Machine-learning estimates, not calculations

compound, symmetry, system, method, result
rhombohedral LaAlO3, -, nearest-neighbour pair of Y substituting for La and N substituting for O, ML-estimated HSE06, pair binding energy for a Fermi level at the valence band's top 0.16 eV
HfZrO4, Pc, "Re on Hf's site next to interstitial Cu, an ordered alloy", ML-HSE06, binding energy (positive if they attract) (Re_Hf(+3) + Cu_i(+1) → Re_Hf–Cu_i(+4)) 0.08 eV
4H-SiC, -, S on the C sublattice directly beside S substituting for C, estimated HSE06, binding energy (positive if they attract) (S_C(0) + S_C(+1) → S_C–S_C(+1)) 0.33 eV
zinc-blende GaSb, F-43m, chlorine interstitial next to a H_i interstitial, estimated HSE06, defect-pair binding energy for Cl_i(-1) + H_i(+1) → Cl_i–H_i(0) 0.78 eV
α-Al2O3, -, Ca occupying one Al site paired with a single Sc atom replacing Al at nearest-neighbour distance, ML-estimated HSE06, binding energy (positive if they attract) (Ca_Al(0) + Sc_Al(0) → Ca_Al–Sc_Al(0)) 0.27 eV
silicon, -, Cl_i-Cr_i complex, ML-HSE06, binding energy of the neutral pair 1.07 eV
monoclinic HfO2, P21/c, Se-on-O substitution with the F interstitial as its nearest neighbour, ML-HSE06, E_B (neutral) 1.42 eV
hexagonal GaN, -, substitutional Nb on the Ga sublattice paired with Ta substituting for Ga, ML-HSE06, binding energy (positive if they attract) (between neutral defects) 0.73 eV
cubic Y2O3, Ia-3, extra Co atom between lattice sites and Ge on the Y sublattice side by side, ML-estimated HSE06, binding energy of the neutral pair 2.35 eV
rock-salt MgO, -, V_Mg vacancy beside S substituting for O, surrogate HSE06, neutral complex dissociation energy 3.45 eV
wurtzite AlN, P63mc, Hf on Al's site next to interstitial Na, ML-predicted HSE06, binding energy at E_F = mid-gap -0.41 eV
β-Si3N4, -, Ge on Si's site next to Sn on Si's site, surrogate HSE06, neutral-state association energy -0.09 eV
α-quartz SiO2, -, substitutional Hf on the Si sublattice next to Sc replacing a Si atom, estimated HSE06, complex binding energy with E_F at mid-gap -0.19 eV
monoclinic Ga2O3, -, Sc in place of one Ga atom next to an O interstitial, ML-estimated HSE06, "binding energy, neutral complex from neutral partners 0.37 eV"
hexagonal La2O3, P-3m1, vacancy on the La sublattice as a nearest neighbour of Zn at a site normally held by La, surrogate HSE06, binding energy associated with Zn_La(-1) + v_La(-3) → Zn_La–v_La(-4) -0.06 eV
monoclinic ZrO2, P21/c, nearest-neighbour configuration of H at an interstitial site and substitutional Sn on the Zr site, ML-HSE06, Fermi-level-dependent binding energy at mid-gap 0.15 eV
2H-MoS2, P63/mmc, nearest-neighbour configuration of one P atom in place of a host S atom and the Hf_Mo substitutional defect, ML-predicted HSE06, binding energy (positive if they attract) (between neutral defects) 0.4 eV
cubic GaAs, -, 1NN complex of an extra H atom between lattice sites with I at a site normally held by As, surrogate HSE06, Fermi-level-dependent binding energy at the valence band's top -0.59 eV
diamond, -, empty C lattice site directly beside a single In atom replacing C, ML-estimated HSE06, binding energy (positive if they attract) (In_C(-1) + v_C(0) → In_C–v_C(-1)) 9.37 eV
diamond-cubic Ge, -, N on Ge's site next to interstitial Ni, ML-HSE06, binding energy (positive if they attract) (N_Ge(+1) + Ni_i(0) → N_Ge–Ni_i(+1)) 0.4 eV
cubic BN, -, Be on B's site next to interstitial Mn, estimated HSE06, energy gain upon Be_B(-1) + Mn_i(0) → Be_B–Mn_i(-1) 0.52 eV
wurtzite ZnO, -, nearest-neighbour configuration of B occupying one Zn site and a single F interstitial, estimated HSE06, binding energy at E_F = mid-gap 0.94 eV
"hafnon, HfSiO4", -, Sc_Hf-Zr_Hf complex, ML-HSE06, reaction energy gain for Sc_Hf(-1) + Zr_Hf(0) → Sc_Hf–Zr_Hf(-1) -0.02 eV
zinc-blende SiGe, F-43m, "complex of a Be_i interstitial and a Mn atom at an interstitial site, an ordered alloy", ML-predicted HSE06, defect-pair binding energy for Be_i(0) + Mn_i(+1) → Be_i–Mn_i(+1) 0.83 eV